A machine-learned model estimated all of the following values to approximate the stated functional; they are not calculations or measurements. Some random noise has been added.

Estimated HSE06 | substitutional Al and a single Cr atom replacing Ge on neighbouring sites in germanium | pair binding energy (neutral charge states, negative if unbound) | about 0.2 eV
Estimated HSE06 | SiGe (F-43m) containing the Au interstitial and a single Li interstitial as nearest neighbours | pair stabilization energy (energy saved by combining two neutral defects into a neutral complex) | about 0.82 eV
The estimated r2SCAN value of the segregation energy (best interface site versus semiconductor bulk, negative values favour pile-up) for the Fe interstitial at the junction of YGe (CrB type) and Si(111) (remark: an idealized interface) is about -1.6 eV.
As for NiAl(110) on B-ended ZrB2(0001) (aluminium diboride structure) with 9.2e14 S atoms per square centimetre where the two meet (remark: not checked against measurements), the film-substrate work of separation (including relaxation, with the impurity remaining on the surface where it is more stable) with estimated r2SCAN comes out at 0.5 J/m2.
When Zn at an interstitial site attached to the Ga4V complex in Si (remark: all defects neutral) is treated with estimated HSE06, the interstitial-to-cluster binding energy is about 2.7 eV.
As for interstitial F bound to the dopant-decorated vacancy Ga2V in Si, the capture energy (drop in energy on adding one neutral interstitial to the neutral cluster) with estimated HSE06 comes out at 3.0 eV.
